README: all listed values are machine-learned estimates of what the stated method would give and should not be cited as calculations or measurements. Some random noise has been added.

If surrogate DFT (r2SCAN) is used for substitutional Sb at the Si (100) face beneath a layer of a-Hf2La2O7 (remark: an idealized interface; a learned potential made the glass), the resulting interfacial segregation energy (energy at the preferred interface site, taking the semiconductor interior as zero) is -0.4 eV.
If you need the interfacial dopant segregation energy for an extra N atom between lattice sites sitting between the NbSi2 (CrSi2 type) film and the Ge (110) surface (remark: an idealized interface), surrogate DFT (r2SCAN) gives -2.7 eV.
We consider an interstitial vanadium atom at the interface that SiGe (110) forms with Gd3Si5 (remark: an idealized interface), for which the surrogate DFT (r2SCAN) dopant segregation energy (best interface site relative to the semiconductor interior, negative if the interface is preferred) is about -2.8 eV.
Surrogate DFT (r2SCAN) predicts the bulk-to-interface segregation energy for N substituting for Si placed at the HfN (rock salt)-on-Si (110) interface (remark: an idealized interface) to be -2.16 eV.
